Q: What does ML-r2SCAN+rVV10 give for Cd₃Li₂S₂SeTe₃Zr (space group P1)?
A: The shear modulus is 11.9 GPa.